Surrogate-model predictions

Fm-3m NiSi2(111) on Fm-3m DyH2(111) / ML-r2SCAN+rVV10 / work per unit area to separate the interface into two free surfaces 2.56 J m-2
A15 W(110)/body-centered cubic Li(100) junction / ML-r2SCAN+rVV10 / work per unit area to separate the interface into two free surfaces 2.48 J m-2
tetragonal MoO2(100)/trigonal GeO2(10-10) junction / ML-r2SCAN+rVV10 (remark: this method failed a lab check: work of separation) / work per unit area to separate the interface into two free surfaces 2.84 J m-2
cubic NiAl(111)/cubic CuBr(111)A junction / ML-r2SCAN+rVV10 (remark: this method failed a lab check: work of separation) / work per unit area to separate the interface into two free surfaces 2.04 J m-2
R-3m B(01-12) on Pca21 ZrO2(100) / ML-r2SCAN+rVV10 / work per unit area to separate the interface into two free surfaces 2.89 J m-2
Cr(110)–LaGaO3(010) (orthorhombic perovskite type) interface / ML-r2SCAN+rVV10 (remark: this method failed a lab check: a work of adhesion's change between two substrates) / reversible work per unit area to separate the interface into two free surfaces 2.99 J m-2
cubic Rb2Se(110)/orthorhombic Sr2Nb2O7(010) junction / ML-r2SCAN+rVV10 / work per unit area to separate the interface into two free surfaces 0.7 J m-2
tetragonal BaWO4(112)/tetragonal SrWO4(001) junction / ML-r2SCAN+rVV10 / work per unit area to separate the interface into two free surfaces 0.87 J m-2
Fd-3m LaPt2(111) on Fd-3m LuIr2(111) / ML-r2SCAN+rVV10 / work per unit area to separate the interface into two free surfaces 4.34 J m-2
I4/m Ti5Se4(100) on Fd-3m Si(111) / ML-r2SCAN+rVV10 (remark: this method failed a lab check: work of separation) / work per unit area to separate the interface into two free surfaces 1.41 J m-2
hexagonal WN(10-10)/orthorhombic Nb2C(100) junction / ML-r2SCAN+rVV10 / work per unit area to separate the interface into two free surfaces 3.16 J m-2
P63/mmc Tb(10-10) on Fm-3m ThN(111) / ML-r2SCAN+rVV10 / work per unit area to separate the interface into two free surfaces 3.02 J m-2
Pnma NaMgF3(010) on Fm-3m LiBr(100) / ML-r2SCAN+rVV10 / work per unit area to separate the interface into two free surfaces 0.68 J m-2
In(101) on C(001) (diamond structure) / ML-r2SCAN+rVV10 (remark: this method failed its lab check) / reversible work per unit area to separate the interface into two free surfaces 1.62 J m-2
rhombohedral BaTiF6(11-20)/rhombohedral UO2F2(0001) junction / ML-r2SCAN+rVV10 / work per unit area to separate the interface into two free surfaces 0.21 J m-2
Immm V3B4(110) on I4/mcm Co2B(101) / ML-r2SCAN+rVV10 / work per unit area to separate the interface into two free surfaces 4.3 J m-2